Surrogate-model predictions

formula	symmetry	case	method	migration barrier [eV]
YF3 (yttrium fluoride)	Pnma	Au hopping between interstitial positions, orthorhombic, q = -1	ML-predicted r²SCAN	0.92
ordered Si0.5Ge0.5	F-43m	Ni hopping between interstitial positions, ordered zinc-blende, q = 0	surrogate HSE	0.49
MoS2 (molybdenum disulfide)	P6_3/mmc	W hopping between interstitial positions, bulk 2H, q = +1	ML-predicted r²SCAN	1.29
SnO2 (tin dioxide)	P4_2/mnm	Nb hopping between interstitial positions, rutile, q = +2	estimated r²SCAN	1.2
ZnO	P63mc	As migration by the interstitial mechanism, wurtzite, charge -1	ML-r²SCAN	1.02
Si (silicon)	-	diffusion of Si-site Sn via Si vacancies, q = +1	ML-predicted HSE	1.76
Al2O3	C2/m	P migration by the vacancy mechanism, θ-phase, on O's site, paired with a vacancy of O, charge +1	ML-estimated r²SCAN	2.74
CdTe (cadmium telluride)	-	Sn hopping between interstitial positions, q = +2	ML-estimated r²SCAN	0.95
LiTaO3	R3c	Pt migration by the interstitial mechanism, rhombohedral, charge +2	surrogate r²SCAN	1.95
SnO (tin monoxide)	P4/nmm	H hopping between interstitial positions, tetragonal, q = -1	estimated r²SCAN	0.57
GaAs (gallium arsenide)	-	Ta hopping between interstitial positions, q = +1	ML-HSE	1.6
GeO2	P42/mnm	Pt migration by the interstitial mechanism, rutile, charge +1	estimated r²SCAN	0.74
In2O3	Ia-3	P migration by the vacancy mechanism, bixbyite, on In's site, paired with a vacancy of In, charge -1	surrogate HSE	2.69
TaC (tantalum carbide)	Fm-3m	diffusion of C-site I via C vacancies, rock-salt	ML-estimated r²SCAN	4.27
InP (indium phosphide)	-	N hopping between interstitial positions, q = -1	ML-estimated r²SCAN	1.52
Co	P63/mmc	Ca migration by the vacancy mechanism, hcp, on Co's site, paired with a vacancy of Co	ML-r²SCAN	1.25